Machine-learning estimates for real and hypothetical materials (not first-principles results).

formula; symmetry; method; K0 [GPa]
Sr12Ca5La8Si15; R-3m; ML-r²SCAN; 41.2
orthorhombic Ag15InMg4; Immm; ML-r²SCAN; 89
hexagonal Al3B3La2Ni9Y; P6/mmm; ML-r²SCAN; 141
monoclinic Cu4InMo; P2/c; ML-r2SCAN+rVV10; 157
tetragonal B2BeMgS5; P42_12; ML-r2SCAN+rVV10; 62
trigonal Cd3O2; P-3m1; ML-r²SCAN; 95
tetragonal BBaGa2Ir2; P4/mmm; ML-r²SCAN; 116
LiAl3Ga4Sb2Te6; P-1; ML-r2SCAN+rVV10; 27.8